Within ML-r2SCAN, Er2GeO5 (C2/c) (remark: without LO-TO splitting) is found to have a highest zone-center phonon of 848 cm-1.